ML estimates for possibly hypothetical materials (not calculations)

When TiVAuC in #53 is calculated with ML-r²SCAN, quasi-harmonic to first order, the r²SCAN orientation-averaged coefficient of linear thermal expansion at 300 K is 8.3 10⁻⁶/K.
When Li3Al2P3N8 in #148 is calculated with ML-DFT-r2SCAN, the predicted band gap Eg is 4.73 eV.
We ran ML-DFT-r2SCAN on LuYAs2 in #141 and found that its E_f is -1.76 eV atom⁻¹.
When amorphous Fe70B8Nb22 is calculated with ML-DFT-r2SCAN (remark: a learned potential made the glass; the modulus is about 15% above a fully relaxed glass's), the E is 143 GPa.
When GaGeTeS glass (atomic ratio Ga:Ge:Te:S = 9:7:30:54) is calculated with ML-r²SCAN+D3 (remark: a learned potential made the glass), the formation energy E_f is -0.15 eV atom⁻¹.
When the LiNbO3(11-20)/CsH(111) heterojunction is calculated with ML-r²SCAN+rVV10 with HSE06 band edges, the valence band discontinuity ΔEv (positive if higher in the film) is -4.29 eV.
When the β-(AlxIn1−x)2O3 (x = 0.75)/β-(InxGa1−x)2O3 (x = 0.125) interface on a (−201) β-Al0.5Ga1.5O3 substrate is calculated with an ML model of a dielectric-dependent hybrid with spin–orbit coupling (remark: this method failed a lab check), the valence band discontinuity ΔEv (positive if higher in the first layer) is -0.18 eV.
When SrCl2(111) on K3Sb(10-10) is calculated with ML-r²SCAN+rVV10 (remark: this method failed a lab check), the work of separation W_sep is 0.16 J/m².
We ran ML-DFT-r2SCAN on ZrCoGaAl4 in #123 and found that its Drude plasma frequency is 4.73 eV.
We ran ML-r²SCAN+rVV10 on AsTeS glass (atomic ratio As:Te:S = 15:70:15) (remark: a learned potential made the glass) and found that its mass density is 5.22 g cm⁻³.
We ran ML-r²SCAN with HSE06 band edges on P on Ge's site in MgBi2GeN4 in I-42m (in the growth that favours it most) (remark: further charges may be stable) and found that its ΔHf (EF = E_VBM + Eg/2) is -0.32 eV.
We ran ML-r²SCAN+rVV10 on Bi2In4S9(001) on HfPdSn(110) (remark: this method failed a lab check) and found that its work of separation W_sep is 1.96 J/m².
We ran ML-r²SCAN+rVV10 on Mg(0001) on Te2SO7(010) (remark: this method failed a lab check) and found that its work of separation W_sep is 1.23 J/m².
We ran ML-r²SCAN+rVV10 with HSE06 band edges on monolayer Bi2Se3 on Ca2N (remark: this method failed a lab check) and found that its Schottky barrier to the conduction band is -0.71 eV.
We ran ML-DFT-r2SCAN on Fe2Bi4Sb3Se9 in Pm and found that its predicted band gap Eg is 0.00 eV.
We ran ML-r²SCAN+rVV10 on amorphous Ge13Te41Se46 (remark: a learned potential made the glass) and found that its E is 16.2 GPa.
We ran ML-DFT-HSE06 on Sr3Al3VSi2O14 in P321 and found that its predicted band gap Eg is 4.21 eV.
We ran ML-DFT-r2SCAN on Se as a dilute alloying solute in Zr in #194 and found that its solution enthalpy referenced to the pure solute element is -1.16 eV.
When the interface between Sr(111) and MgTiO3(0001) is calculated with ML-r²SCAN+rVV10 (remark: this method failed a lab check), the work of separation W_sep is 1.74 J/m².
We ran ML-DFT-r2SCAN on PtAg5 in #12 and found that its Drude plasma frequency is 6.95 eV.
When Mg–Si–O–N glass (35.9 at.% Mg, 12 at.% Si, 37.1 at.% O and 15.1 at.% N) is calculated with an ML model of a learned potential, the mass density is 2.87 g cm⁻³.
When amorphous Al58La24Y12Si6 oxide is calculated with ML-DFT-r2SCAN (remark: a learned potential made the glass), the formation energy E_f is -3.36 eV atom⁻¹.
When Fr2KCrF6 in #225 is calculated with ML-DFT-HSE06, the predicted band gap Eg is 5.90 eV.
We ran ML-DFT-r2SCAN on Li3AuS2 in #72 and found that its K0 is 41.2 GPa.
When C16H8Br2O4 in #15 is calculated with ML-r²SCAN+rVV10, the predicted band gap Eg is 2.44 eV.
We ran ML-r²SCAN+U on MnV2O6 in #84 and found that its E_f is -2.29 eV atom⁻¹.
We ran ML-r²SCAN+rVV10 on Cs2CdSe3 in #9 and found that its E_f is -1.00 eV atom⁻¹.
When the PbHfO3/SrxPb1−xHfO3 (x = 0.5) interface on a (001) PbTiO3 substrate is calculated with an ML model of a dielectric-dependent hybrid with spin–orbit coupling (remark: this method failed a lab check), the conduction band discontinuity ΔEc (positive if higher in the second layer) is 0.81 eV.
We ran ML-r²SCAN+rVV10 with HSE06 band edges on the interface between Cr(110) and Hf-terminated SrHfO3(101) and found that its Schottky barrier to the conduction band is 2.03 eV.
When YPd3 on ZnO(10-10) is calculated with ML-DFT-r2SCAN, the interfacial energy per unit area (γ_int) is -0.57 J/m².
We ran ML-DFT-r2SCAN on the (132) face of Co6CuAl5 in #65 and found that its E_vac − EF is 4.82 eV.
When the (10-10) face of La6GaSb2 in #189 is calculated with ML-RPBE, the Ead of O using RPBE is -3.42 eV.